At the ML-r²SCAN+rVV10 level, P63/mmc WS2(0001)/Fm-3m NbN(100) (remark: this method failed a lab check) shows a separation work of 0.82 J/m^2.